Machine-learning estimates, not calculations

Calculations on Y2Si2O7(110) (C2/m) on top of HoAuSn(110) (F-43m) with ML-r²SCAN+rVV10 yield a work per unit area to separate the interface into two free surfaces of 1.3 J/m^2.
Calculations on P21/m Ir4Si5(001) on Fm-3m Th(100) with ML-r²SCAN+rVV10 yield a work per unit area to separate the interface into two free surfaces of 3.3 J/m^2.
Calculations on SbI3(10-11) (R-3) on top of BaSe3(001) (P-42_1m) with ML-r²SCAN+rVV10 yield a work per unit area to separate the interface into two free surfaces of 0.4 J/m^2.
With ML-r²SCAN+rVV10, we obtain for Cu2ZnSnS4(100) (I-4) on top of GdTaO4(001) (P2/c) a work per unit area to separate the interface into two free surfaces of 0.9 J/m^2.
With ML-r²SCAN+rVV10, we obtain for HfSiS(001) (P4/nmm) on top of AgAlSe2(101) (I-42d) (remark: this method failed a lab check: work of separation) a work per unit area to separate the interface into two free surfaces of 0.3 J/m^2.
With ML-r²SCAN+rVV10, we obtain for IrO2(101) (P4_2/mnm) on top of SrGa4(103) (I4/mmm) a work per unit area to separate the interface into two free surfaces of 2.8 J/m^2.
Calculations on Na(110) (Im-3m) on top of Tb(10-10) (P6_3/mmc) with ML-r²SCAN+rVV10 yield a work per unit area to separate the interface into two free surfaces of 0.8 J/m^2.
With ML-r²SCAN+rVV10, we obtain for La(110) (Fm-3m) on top of Li3Sb(110) (Fm-3m) (remark: this method failed a lab check: work of separation) a work per unit area to separate the interface into two free surfaces of 1.1 J/m^2.
Calculations on Tb(0001) (P6_3/mmc) on top of TbVO4(100) (I4_1/amd) with ML-r²SCAN+rVV10 (remark: this method failed a lab check: work of separation) yield a work per unit area to separate the interface into two free surfaces of 2.3 J/m^2.
Calculations on the Ce(111)/ZnTiO3(0001) interface with ML-r²SCAN+rVV10 (remark: this method failed a lab check: a work of adhesion's change between two substrates) yield a reversible work per unit area to separate the interface into two free surfaces of 2.1 J/m^2.
With ML-r²SCAN+rVV10, we obtain for C(110) (Fd-3m) on top of Sr2PdO3(001) (Immm) a work per unit area to separate the interface into two free surfaces of 0.7 J/m^2.
With ML-r²SCAN+rVV10, we obtain for Ni(100) (Fm-3m) on top of BaTiO3(100) (P4mm) (remark: this method failed a lab check: work of separation) a work per unit area to separate the interface into two free surfaces of 2.1 J/m^2.
With ML-r²SCAN+rVV10, we obtain for GaPO4(10-12) (P3_121) on top of RbO(011) (Immm) a work per unit area to separate the interface into two free surfaces of 0.8 J/m^2.
Calculations on Si3Ge(210) (P-4m2) [diamond structure (310)] on top of BaZnF4(010) (Cmc2_1) with ML-r²SCAN+rVV10 yield a work per unit area to separate the interface into two free surfaces of 0.6 J/m^2.
With ML-r²SCAN+rVV10, we obtain for TaP(103) (I4_1md) on top of Ti5Si3(10-10) (P6_3/mcm) a work per unit area to separate the interface into two free surfaces of 3.8 J/m^2.
Calculations on RuB2(001) (Pmmn) on top of ScPt3(100) (Pm-3m) with ML-r²SCAN+rVV10 yield a work per unit area to separate the interface into two free surfaces of 4.1 J/m^2.
With ML-r²SCAN+rVV10, we obtain for the Re(0001)/β-gallia-type Al2O3(100) interface (remark: this method failed a lab check: a work of adhesion's change between two substrates) a reversible work per unit area to separate the interface into two free surfaces of 0.8 J/m^2.
With ML-r²SCAN+rVV10, we obtain for Co(111) (Fm-3m) on top of Pt3Si(11-1) (C2/m) a work per unit area to separate the interface into two free surfaces of 3.9 J/m^2.
Calculations on Cmcm TaB(111) on P63/mmc Hf3Al3C5(0001) with ML-r²SCAN+rVV10 yield a work per unit area to separate the interface into two free surfaces of 3.6 J/m^2.
Calculations on I4/mmm VNi3(001) on Fm-3m MgO(100) with ML-r²SCAN+rVV10 (remark: this method failed a lab check: work of separation) yield a work per unit area to separate the interface into two free surfaces of 1.1 J/m^2.
With ML-r²SCAN+rVV10, we obtain for YZn(100) (Pm-3m) on top of Lu(10-10) (P6_3/mmc) a work per unit area to separate the interface into two free surfaces of 2.7 J/m^2.
With ML-r²SCAN+rVV10, we obtain for LaSn3(110) (Pm-3m) on top of Ti2Se(100) (Pnnm) a work per unit area to separate the interface into two free surfaces of 2.5 J/m^2.
Calculations on HoTe(100) (Fm-3m) on top of ScNbO4(110) (P2/c) with ML-r²SCAN+rVV10 (remark: this method failed a lab check: work of separation) yield a work per unit area to separate the interface into two free surfaces of 1 J/m^2.
Calculations on CrSi2(10-10) (P6_222) on top of MgO(100) (Fm-3m) with ML-r²SCAN+rVV10 yield a work per unit area to separate the interface into two free surfaces of 1 J/m^2.
Calculations on I4/mcm Pt3Ge(101) on Pm-3m ScPt3(111) with ML-r²SCAN+rVV10 yield a work per unit area to separate the interface into two free surfaces of 3.8 J/m^2.
Calculations on Pm-3n V3Ge(100) on Fm-3m NaF(100) with ML-r²SCAN+rVV10 (remark: this method failed a lab check: work of separation) yield a work per unit area to separate the interface into two free surfaces of 0.9 J/m^2.
Calculations on I-42m Cu2CdGeSe4(103) on Pnma K2SO4(100) with ML-r²SCAN+rVV10 yield a work per unit area to separate the interface into two free surfaces of 0.3 J/m^2.
With ML-r²SCAN+rVV10, we obtain for Pm-3m NdZn(100) on Im-3m W(100) a work per unit area to separate the interface into two free surfaces of 4 J/m^2.
Calculations on IrO2(101) (P4_2/mnm) on top of AlO2H(100) (Pnma) with ML-r²SCAN+rVV10 (remark: this method failed a lab check: work of separation) yield a work per unit area to separate the interface into two free surfaces of 2.6 J/m^2.
With ML-r²SCAN+rVV10, we obtain for SrY2O4(001) (Pnma) on top of SrCaSi(100) (Pnma) a work per unit area to separate the interface into two free surfaces of 0.9 J/m^2.
With ML-r²SCAN+rVV10, we obtain for R-3m CuFeO2(01-12) on Pm-3m PbTiO3(100) a work per unit area to separate the interface into two free surfaces of 1 J/m^2.
Calculations on P63/mmc Mo2GaC(0001) on Cmce CoGe2(201) with ML-r²SCAN+rVV10 yield a work per unit area to separate the interface into two free surfaces of 4.2 J/m^2.